Estimates, from a fitted model

For each compound: ML-estimated melting point [K]; ML-estimated thermal conductivity [W/(m K)]; ML-estimated Debye temperature [K]
ErCoN2, 1900 17.4 427
O0.92Bi0.08, 360 1.73 207
K2Si(AsS3)2, 780 1.06 213
Na3SmCl6 [#225], 880 1.04 224
PH2I3O2, 420 1.36 135
ZrAu, 1900 36.9 267
CaScC2, 1900 17.1 511
PI3O, 430 0.80 116
Eu2H0.15PF0.85, 1700 1.77 255
GaCuP2S6, 880 2.34 244
Al2WO6, 1900 11.4 734
VSbO5, 1300 6.8 404
K3Sb2I9, 770 0.337 119
Mn0.03GeFe0.97, 1200 3.73 392
NaCdF3, 1100 2.27 326
Ge8Ni3, 880 31.5 355